Surrogate-model predictions

{"compound": "SiC", "space_group": "F-43m", "system": "W(i)^+3, 3C", "method": "ML-predicted HSE06", "rate-limiting migration barrier [eV]": 2.41}